Surrogate-model predictions

We ran surrogate r²SCAN+rVV10 on Fd-3m YNi2(100) on Pnma Ir3Si4(100) and found that its work of separation is 3.73 J m⁻².
When a NdMg2(111)/V2AlC(0001) stack is calculated with surrogate r²SCAN+rVV10, the work of separation is 3.04 J m⁻².
We ran surrogate r²SCAN+rVV10 on P63/mmc Er(10-10) on P6/mmm YCu5(0001) and found that its work of separation is 3.09 J m⁻².
We ran surrogate r²SCAN+rVV10 on a LuMg(100)/Ga2Se3(010) stack (remark: this method failed a lab check: work of separation) and found that its work of separation is 2.63 J m⁻².